Estimated by a model fitted to DFT

Formula; Theory; Remark; Work of separation [J/m²]
hexagonal TlInS2(10-10)/cubic LiBr(100) junction; ML-estimated r2SCAN+rVV10; -; 0.26
orthorhombic Ag3PS4(100)/tetragonal BaZrN2(001) junction; ML-estimated r2SCAN+rVV10; -; 1.12
anti-ThCr2Si2-type La2BiO2(101)/cubic PbS(111) junction; ML-estimated r2SCAN+rVV10; this method failed a lab check: work of separation; 0.94
tetragonal PdHg(110)/GaSe(0001) (P63/mmc) junction; ML-estimated r2SCAN+rVV10; this method failed a lab check: work of separation; 0.45